Learned estimates of DFT results for possibly hypothetical materials (not calculations):

[ML-r²SCAN+rVV10] Cu3Au(111)/anti-CdI2-type Ta2C(01−12) (remark: this method failed a lab check): ideal work of separation = 3.36 J m⁻²
[ML-r2SCAN] BeNaF3 in C2/c: electron effective mass m* = 0.63 m_0